Compound	Symmetry	Theory	Remark	Result
amorphous Ti64Zr24Co12	-	ML-r²SCAN	a learned potential made the glass	average bond length 2.929 Å
tetragonal MgPd2Al2	P4/mbm, tetragonal	ML-r²SCAN	-	imaginary part of the dielectric constant due to interband transitions at 1 eV 28.4